Predictions of a model fitted to DFT for possibly hypothetical materials (not first-principles results).

Calculations on C17H15CdNO6 [#15] with ML-r²SCAN yield a static relative permittivity of 4.4. Calculations on AgTa(PO4)2 [#12] with ML-r²SCAN yield a static relative permittivity of 11. Calculations on BiPS3 [#62] with ML-r²SCAN and r²SCAN+rVV10 yield a static relative permittivity of 47. Calculations on Cs3Gd3PdS14 [P-1] with ML-r²SCAN and r²SCAN+rVV10 yield a static relative permittivity of 10. Calculations on AlInF6 [#2] with ML-r²SCAN+U and HSE06 yield a static relative permittivity of 5.5. Calculations on Bi7GaTi16O44 [#1] with ML-r²SCAN yield a static relative permittivity of 48. With ML-r²SCAN and r²SCAN+rVV10, we obtain for Ga4Sb3As [#121] a static relative permittivity of 16. Calculations on LiCaVF6 [P312] with ML-r²SCAN+U and HSE06 yield a static relative permittivity of 7. With ML-r²SCAN and r²SCAN+rVV10, we obtain for CdAl2GeAs4 [#121] a static relative permittivity of 12. Calculations on Y2MgHfO6 [#2] with ML-r²SCAN yield a static relative permittivity of 17. With ML-r²SCAN, we obtain for tetragonal spinel Zn2GeO4 a static relative permittivity of 11. Calculations on Ca3GeSi2O9 [#2] with ML-r²SCANh yield a static relative permittivity of 8.